Estimated by a model fitted to DFT

When the PrH$_2$(111)/LiTl(110) interface is calculated with surrogate r2SCAN+rVV10, the W$_{sep}$ is 1.1 J/m^2.
We ran surrogate r2SCAN+rVV10 on the LiGa(100)/Hf$_3$AlN(010) interface and found that its W$_{sep}$ is 2.7 J/m^2.
We ran surrogate r2SCAN+rVV10 on the NbGe$_2$(10$\bar{1}$0)/Rb$_2$SnCl$_6$(110) interface (remark: this method failed a lab check: work of separation) and found that its W$_{sep}$ is 1.2 J/m^2.
When the SrN$_2$O$_6$(110)/BaB$_2$Se$_6$(001) interface is calculated with surrogate r2SCAN+rVV10, the W$_{sep}$ is 0.3 J/m^2.
When the TiH$_2$(101)/MgB$_2$(10$\bar{1}$1) interface is calculated with surrogate r2SCAN+rVV10, the W$_{sep}$ is 2.3 J/m^2.
When the Zr(10$\bar{1}$0)/Ag$_2$GeS$_3$(100) interface is calculated with surrogate r2SCAN+rVV10 (remark: this method failed a lab check: work of separation), the W$_{sep}$ is 2.8 J/m^2.
When the Ca$_3$SnO(110)/CuInS$_2$(101) interface is calculated with surrogate r2SCAN+rVV10, the W$_{sep}$ is 1.7 J/m^2.
We ran surrogate r2SCAN+rVV10 on I4/m Zr5Te4(110) on C2/m TiO(001) and found that its W$_{sep}$ is 1.5 J/m^2.
When Fm-3m LaH2(111) on Pm-3m LiTl(110) is calculated with surrogate r2SCAN+rVV10, the W$_{sep}$ is 1.1 J/m^2.
We ran surrogate r2SCAN+rVV10 on the FeF$_2$(110)/ZnO(10$\bar{1}$0) interface and found that its W$_{sep}$ is 1.1 J/m^2.
When the TlAsS$_2$(001)/Te(10$\bar{1}$0) interface is calculated with surrogate r2SCAN+rVV10, the W$_{sep}$ is 0.3 J/m^2.
We ran surrogate r2SCAN+rVV10 on the NbSe$_2$(0001)/TiH$_2$(101) interface and found that its W$_{sep}$ is 1.2 J/m^2.
When Pm-3m AuZn(100) on Fd-3m LaNi2(100) is calculated with surrogate r2SCAN+rVV10, the W$_{sep}$ is 3.1 J/m^2.
We ran surrogate r2SCAN+rVV10 on the ZrRu(100)/Cu$_{15}$Si$_4$(100) interface and found that its W$_{sep}$ is 4.1 J/m^2.
When the Pt$_2$Si(101)/Hf$_2$Te(001) interface is calculated with surrogate r2SCAN+rVV10, the W$_{sep}$ is 2 J/m^2.
We ran surrogate r2SCAN+rVV10 on the Pt$_2$Si(112)/SrWO$_4$(001) interface (remark: this method failed a lab check: work of separation) and found that its W$_{sep}$ is 0.5 J/m^2.
When the YIr$_2$(110)/MgAg(110) interface is calculated with surrogate r2SCAN+rVV10, the W$_{sep}$ is 3 J/m^2.
When the Pb(111)–Sn-terminated 211 MAX-type Zr$_2$SnC(0001) interface is calculated with surrogate r2SCAN+rVV10 (remark: this method has passed no lab check, and failed one on pairs that react), the W$_{sep}$ is 1.5 J/m^2.
When P-4m2 AlGaAs2(100) [zincblende (110)] on I-42d ZnSnAs2(110) is calculated with surrogate r2SCAN+rVV10, the W$_{sep}$ is 1.7 J/m^2.
We ran surrogate r2SCAN+rVV10 on the Ba$_5$Nb$_4$O$_{15}$(0001)/NaNO$_3$(10$\bar{1}$1) interface and found that its W$_{sep}$ is 0.6 J/m^2.
When the Pb(111)–baryte-type BaSO$_4$(100) interface is calculated with surrogate r2SCAN+rVV10 (remark: this method failed a lab check: a work of adhesion's change between two substrates), the W$_{sep}$ is 0.4 J/m^2.
When Im-3m W(100) on R-3m RbLaS2(10-11) is calculated with surrogate r2SCAN+rVV10 (remark: this method failed a lab check: work of separation), the W$_{sep}$ is 1.3 J/m^2.
We ran surrogate r2SCAN+rVV10 on Fm-3m CaF2(111) on P2/c ZnWO4(110) and found that its W$_{sep}$ is 0.8 J/m^2.
We ran surrogate r2SCAN+rVV10 on the Os(10$\bar{1}$0)/Ca$_4$As$_2$O(001) interface (remark: this method failed a lab check: work of separation) and found that its W$_{sep}$ is 2.5 J/m^2.
We ran surrogate r2SCAN+rVV10 on Pmmn Ag3Sn(001) on I41/amd MoB(001) and found that its W$_{sep}$ is 2.2 J/m^2.
When the PtGe$_2$(010)/V$_2$MoO$_8$(010) interface is calculated with surrogate r2SCAN+rVV10 (remark: this method failed a lab check: work of separation), the W$_{sep}$ is 1.2 J/m^2.
We ran surrogate r2SCAN+rVV10 on the CoAl(110)–B-terminated aluminium diboride-type NbB$_2$(0001) interface (remark: this method has passed no lab check, and failed one on pairs that react) and found that its W$_{sep}$ is 4 J/m^2.
We ran surrogate r2SCAN+rVV10 on P-43m Cu3VSe4(110) on Pbam Bi2Al4O9(010) and found that its W$_{sep}$ is 0.8 J/m^2.
We ran surrogate r2SCAN+rVV10 on the Na$_4$OI$_2$(001)/MgAl$_2$Se$_4$(0001) interface and found that its W$_{sep}$ is 0.2 J/m^2.
We ran surrogate r2SCAN+rVV10 on the Nb$_2$GaC(10$\bar{1}$0)/Mo$_5$Si$_3$(110) interface and found that its W$_{sep}$ is 2.9 J/m^2.
We ran surrogate r2SCAN+rVV10 on the CaAgAs(10$\bar{1}$0)/Ag$_2$GeS$_3$(100) interface and found that its W$_{sep}$ is 1 J/m^2.
When the SbI$_3$(10$\bar{1}$1)/Ca$_2$Si(001) interface is calculated with surrogate r2SCAN+rVV10, the W$_{sep}$ is 1.4 J/m^2.